{"compound": "Ho₄GaSbS₉", "space_group": "Aea2", "system": "antimony vacancy (V_Sb) diffusion, ion charge: 2, path: the easiest", "method": "ML-HSE06 on a learned potential's paths", "migration barrier [eV]": 1.37}
{"compound": "SnS₃", "space_group": "P2₁/m", "system": "sulfur vacancy (V_S) diffusion, path: the easiest", "method": "ML-r2SCAN+rVV10 on a learned potential's paths", "migration barrier [eV]": 0.73}
{"compound": "Ta₅N₆", "space_group": "P6₃/mcm", "system": "nitrogen vacancy (V_N) diffusion, path: the easiest", "method": "ML-r2SCAN on a learned potential's paths", "migration barrier [eV]": 3.94}
{"compound": "HTa₃O₈", "space_group": "C2/c", "system": "hydrogen interstitial migration, ion charge: 1, path: the easiest", "method": "ML-HSE06 on a learned potential's paths", "migration barrier [eV]": 0.76}
{"compound": "HgSO4", "space_group": "F-43m", "system": "O migration by the vacancy mechanism, charge: -2, path: the easiest", "method": "ML-HSE06 on a learned potential's paths", "migration barrier [eV]": 0.42}
{"compound": "orthorhombic GdTiO₃", "system": "gadolinium vacancy (V_Gd) diffusion, ion charge: 3, path: the easiest", "method": "ML-r2SCAN+U on a learned potential's paths", "migration barrier [eV]": 3.05}
{"compound": "Ba₈Ta₁₅TcO₄₇F", "space_group": "P1", "system": "fluorine vacancy (V_F) diffusion, ion charge: -1, path: the easiest", "method": "ML-HSE06 on a learned potential's paths", "migration barrier [eV]": 2.39}
{"compound": "Ba₂CaCo₂O₆", "space_group": "R-3m", "system": "barium vacancy (V_Ba) diffusion, ion charge: 2, path: the easiest", "method": "ML-HSE06 on a learned potential's paths", "migration barrier [eV]": 1.69}